Predictions of a model fitted to DFT for real and hypothetical materials (not first-principles results).

Task: estimate the ML model of a dielectric-dependent hybrid+SOC result for PbZr0.25Ti0.75O3/Ba0.5Ca0.5ZrO3 on Ca0.5Pb0.5HfO3(001) (remark: this method failed a lab check).
Answer: hole barrier from the first layer into the second 1.45 eV

Task: estimate the ML model of a dielectric-dependent hybrid+SOC result for β-Al0.5Ga1.5O3/β-Al1.25Ga0.75O3 on β-Ga2O3(−201) (remark: this method failed a lab check).
Answer: hole barrier from the first layer into the second 0.25 eV

Q: What does an ML model of a dielectric-dependent hybrid+SOC give for β-Al1.25In0.5Ga0.25O3/β-Bi0.75Ga1.25O3 on β-Ga2O3(−201) (remark: this method failed a lab check)?
A: The hole barrier from the first layer into the second is -0.94 eV.

Task: estimate the ML model of a dielectric-dependent hybrid+SOC result for BaSnO3/Ba0.5Pb0.5HfO3 on LaSc0.5In0.5O3(001) (remark: this method failed a lab check).
Answer: hole barrier from the first layer into the second -1.04 eV

Q: What does an ML model of a dielectric-dependent hybrid+SOC give for β-Al1.25In0.25Ga0.5O3/β-Al0.75In0.5Ga0.75O3 on β-AlGaO3(−201) (remark: this method failed a lab check)?
A: The hole barrier from the first layer into the second is -0.45 eV.

Task: estimate the ML model of a dielectric-dependent hybrid+SOC result for β-Al0.25In0.25Ga1.5O3/β-In0.25Ga1.75O3 on β-Al0.25Ga1.75O3(−201) (remark: this method failed a lab check).
Answer: hole barrier from the first layer into the second -0.02 eV

Q: What does an ML model of a dielectric-dependent hybrid+SOC give for SrSnO3/LaSc0.5Lu0.5O3 on Sr0.5Pb0.5HfO3(001) (remark: this method failed a lab check)?
A: The hole barrier from the first layer into the second is -0.90 eV.

Task: estimate the ML model of a dielectric-dependent hybrid+SOC result for β-Al0.5In0.5GaO3/β-Al0.25Ga1.75O3 on β-Al0.75Ga1.25O3(−201) (remark: this method failed a lab check).
Answer: hole barrier from the first layer into the second 0.49 eV

Q: What does an ML model of a dielectric-dependent hybrid+SOC give for β-In0.25Ga1.75O3/β-Al1.5Ga0.5O3 on β-Ga2O3(001) (remark: this method failed a lab check)?
A: The hole barrier from the first layer into the second is 0.28 eV.

Q: What does an ML model of a dielectric-dependent hybrid+SOC give for β-Al0.5In0.5GaO3/β-Al0.5In0.25Ga1.25O3 on β-Al0.5In0.5GaO3(010) (remark: this method failed a lab check)?
A: The hole barrier from the first layer into the second is 0.06 eV.

Q: What does an ML model of a dielectric-dependent hybrid+SOC give for LaAl0.75Sc0.25O3/SrZrO3 on La0.5Y0.5ScO3(001) (remark: this method failed a lab check)?
A: The hole barrier from the first layer into the second is 0.55 eV.

Q: What does an ML model of a dielectric-dependent hybrid+SOC give for Sr0.5Pb0.5Zr0.75Sn0.25O3/AgTaO3 on SrTiO3(001) (remark: this method failed a lab check)?
A: The hole barrier from the first layer into the second is 0.36 eV.

Task: estimate the ML model of a dielectric-dependent hybrid+SOC result for LaScO3/SrHf0.25Ti0.75O3 on SrTiO3(001) (remark: this method failed a lab check).
Answer: hole barrier from the first layer into the second 0.05 eV

Task: estimate the ML model of a dielectric-dependent hybrid+SOC result for β-AlGaO3/β-Al1.5In0.25Ga0.25O3 on β-Al0.5In0.25Ga1.25O3(001) (remark: this method failed a lab check).
Answer: hole barrier from the first layer into the second 0.19 eV

Task: estimate the ML model of a dielectric-dependent hybrid+SOC result for K0.5Ag0.5TaO3/BiAl0.5Y0.5O3 on NaTa0.25Nb0.75O3(001) (remark: this method failed a lab check).
Answer: hole barrier from the first layer into the second -0.32 eV

Task: estimate the ML model of a dielectric-dependent hybrid+SOC result for β-Al1.25In0.5Ga0.25O3/β-Al0.5Ga1.5O3 on β-Al1.5Ga0.5O3(−201) (remark: this method failed a lab check).
Answer: hole barrier from the first layer into the second 0.23 eV

Q: What does an ML model of a dielectric-dependent hybrid+SOC give for β-Ga2O3/β-AlIn0.25Ga0.75O3 on β-AlIn0.5Ga0.5O3(010) (remark: this method failed a lab check)?
A: The hole barrier from the first layer into the second is 0.10 eV.

Q: What does an ML model of a dielectric-dependent hybrid+SOC give for K0.5Ag0.5NbO3/Sr0.5Pb0.5TiO3 on CaZrO3(001) (remark: this method failed a lab check)?
A: The hole barrier from the first layer into the second is -0.57 eV.

Q: What does an ML model of a dielectric-dependent hybrid+SOC give for KNbO3/CaZr0.5Ti0.5O3 on KTaO3(001) (remark: this method failed a lab check)?
A: The hole barrier from the first layer into the second is 0.31 eV.

Q: What does an ML model of a dielectric-dependent hybrid+SOC give for SrTiO3/BaSnO3 on SrSnO3(001) (remark: this method failed a lab check)?
A: The hole barrier from the first layer into the second is 0.91 eV.

Task: estimate the ML model of a dielectric-dependent hybrid+SOC result for YAl0.25In0.75O3/BaHf0.25Ge0.75O3 on SrZr0.75Ti0.25O3(001) (remark: this method failed a lab check).
Answer: hole barrier from the first layer into the second 0.01 eV

Task: estimate the ML model of a dielectric-dependent hybrid+SOC result for SrZr0.25Hf0.75O3/Ba0.5Sr0.5TiO3 on SrZrO3(001) (remark: this method failed a lab check).
Answer: hole barrier from the first layer into the second -0.95 eV

Task: estimate the ML model of a dielectric-dependent hybrid+SOC result for Sr0.5Pb0.5ZrO3/Y0.5Bi0.5ScO3 on AgTaO3(001) (remark: this method failed a lab check).
Answer: hole barrier from the first layer into the second 0.00 eV

Q: What does an ML model of a dielectric-dependent hybrid+SOC give for LaAl0.5Sc0.5O3/Ba0.5Ca0.5Sn0.75Ge0.25O3 on NaTa0.75Nb0.25O3(001) (remark: this method failed a lab check)?
A: The hole barrier from the first layer into the second is 0.63 eV.